Machine-learning estimates, not calculations

Crystal	Symmetry	Case	Theory	Result
m-HfO2	-	Cd on the Hf sublattice adjacent to substitutional Mg on the Hf site	estimated HSE06	stabilization energy of the pair in Cd_Hf(-1) + Mg_Hf(0) → Cd_Hf–Mg_Hf(-1) 1.02 eV
HfSiO4	I41/amd	Cu at a site normally held by Si with one As atom in place of a host Hf atom as its nearest neighbour	ML-HSE06	association energy for As_Hf(-3) + Cu_Si(-3) → As_Hf–Cu_Si(-6) -1.81 eV
HfZrO4	Pc	Te on the O sublattice paired with a single Zr vacancy at nearest-neighbour distance, an ordered alloy	ML-HSE06	binding energy in the neutral charge state 6.47 eV
2H-MoS2	-	gallium substituting for molybdenum paired with oxygen at a sulfur site	surrogate HSE06	reaction energy gain for Ga_Mo(0) + O_S(0) → Ga_Mo–O_S(0) 0.31 eV
2H-WS2	-	Ti_W-O_i pair	ML-estimated HSE06	binding energy (positive if they attract) (Ti_W(0) + O_i(0) → Ti_W–O_i(0)) 0.68 eV
wurtzite ZnO	-	C occupying one Zn site as a nearest neighbour of the Ge_Zn substitutional defect	surrogate HSE06	binding energy (positive if they attract) (C_Zn(+2) + Ge_Zn(+2) → C_Zn–Ge_Zn(+4)) -1.11 eV
θ-Al2O3	-	Si_Al-Li_i complex	ML-predicted HSE06	charge-neutral pair binding energy 1.83 eV
monoclinic ZrO2	-	W on the Zr sublattice with the P_Zr substitutional defect as its nearest neighbour	ML-predicted HSE06	binding energy when E_F lies at mid-gap 0.46 eV
α-quartz SiO2	-	nearest-neighbour pair of Mg substituting for Si and a single Cu interstitial	ML-estimated HSE06	fixed-charge binding energy for Mg_Si(0) + Cu_i(+2) → Mg_Si–Cu_i(+2) 1.98 eV
silicon	-	interstitial Ni and interstitial N side by side	ML-predicted HSE06	binding energy (positive if they attract) (N_i(+1) + Ni_i(0) → N_i–Ni_i(+1)) 0.76 eV
wurtzite AlN	P63mc	Zn replacing an Al atom beside a Si atom occupying a N site	ML-estimated HSE06	fixed-charge binding energy for Si_N(+5) + Zn_Al(0) → Si_N–Zn_Al(+5) 3.65 eV
crystalline InGaZnO4, with Ga and Zn ordered in rows	-	K substituting for Zn immediately neighbouring the O interstitial	ML-estimated HSE06	binding energy (positive if they attract) (K_Zn(-1) + O_i(0) → K_Zn–O_i(-1)) 0.28 eV
bixbyite In2O3	-	Be at an In site next to Sn at an In site	estimated HSE06	complex binding energy for total charge +1 0.15 eV
β-Ga2O3	-	Na_Ga-H_i complex	ML-HSE06	binding energy (positive if they attract) (Na_Ga(-1) + H_i(+1) → Na_Ga–H_i(0)) 1.12 eV
wurtzite GaN	-	first-neighbour pair formed by the Ni_i defect and the Cd-on-Ga substitution	ML-predicted HSE06	binding energy (positive if they attract) (Fermi level at the valence band's top) 0.9 eV
β-Si3N4	-	Ge_Si-Re_Si complex	ML-estimated HSE06	association energy for Ge_Si(-2) + Re_Si(-1) → Ge_Si–Re_Si(-3) -0.33 eV
diamond-cubic Ge	-	1NN complex of Zr at a site normally held by Ge with one Sn atom in place of a host Ge atom	estimated HSE06	defect-pair binding energy for Sn_Ge(0) + Zr_Ge(0) → Sn_Ge–Zr_Ge(0) -0.01 eV
bulk hexagonal BN	-	Hf on B's site next to Ti on B's site	estimated HSE06	binding energy (Fermi level at the conduction band's bottom) 0.78 eV
bulk 2H-WSe2	-	complex of tantalum replacing a tungsten atom and a sodium atom at an interstitial site	ML-predicted HSE06	binding energy with pair and constituents neutral 1.84 eV
CuAu-I ordered InGaAs2	P-4m2	Fe on Ga's site next to Ti on In's site, an ordered alloy	ML-estimated HSE06	binding energy (positive if they attract) (between neutral defects) 0.61 eV
4H-SiC	-	nearest-neighbor pair of a Pd_Si substitution and As in place of one Si atom	surrogate HSE06	stabilization energy of the pair in As_Si(+1) + Pd_Si(0) → As_Si–Pd_Si(+1) 0.05 eV
ZrSiO4	I41/amd	As_Si-Zr_Si complex	surrogate HSE06	stabilization energy of the pair in As_Si(+1) + Zr_Si(0) → As_Si–Zr_Si(+1) 0.08 eV
zinc-blende GaSb	-	first-neighbour pair formed by the Na-on-Ga substitution and a single Mg atom replacing Ga	surrogate HSE06	binding energy with pair and constituents neutral 0.25 eV
zinc-blende ZnTe	-	Ge_Zn-F_i pair	ML-estimated HSE06	fixed-charge binding energy (q = -1) 0.18 eV